A fitted model's guesses for real and hypothetical materials

Sc5C3P (P21/m, no. 11) / ML-r²SCAN / formation energy: -0.86 eV/atom
Hf2Pt2AlBi (I-42d) / ML-r²SCAN / formation energy: -0.97 eV/atom
Zr4Sc6In15Ag4Hg (P-3m1, no. 164) / ML-r²SCAN / formation energy: -0.39 eV/atom
Hf2Nb2GaGeC2 (P-6m2, no. 187) / ML-r²SCAN / formation energy: -0.76 eV/atom
WIr5Au3 (R-3m) / ML-GGA-PBEsol / formation energy: 0.02 eV/atom
Sr7Mn4O15 (P21/c, no. 14) / ML-r2SCAN+U+rVV10 / formation energy: -2.74 eV/atom
Ga7AlN8 (F-43m, no. 216) / ML-r2SCAN+rVV10 / formation energy: -0.81 eV/atom
Ti6Al2PC2 (F-43m, no. 216) / ML-r²SCAN / formation energy: -0.77 eV/atom
Y8Zr6NbSnN13 (P4/mmm, no. 123) / ML-r²SCAN / formation energy: -1.75 eV/atom
CsCuS2 (Cmcm, no. 63) / ML-r2SCAN+rVV10 / formation energy: -0.73 eV/atom
kesterite-type Cu2NiSnS4 / ML-r²SCAN / formation energy: -0.43 eV/atom
GeGa18P18S (R3, no. 146) / ML-r2SCANh / formation energy: -0.49 eV/atom
Sc6Ru5Ga (Immm) / ML-r²SCAN / formation energy: -0.64 eV/atom
BaY2Zn6 (P6/mmm, no. 191) / ML-r²SCAN / formation energy: -0.30 eV/atom
Co2Ga3In (Fmmm, no. 69) / ML-r²SCAN / formation energy: -0.04 eV/atom
Sr3Zn7In6Ir4 (P4/mmm) / ML-r²SCAN / formation energy: -0.35 eV/atom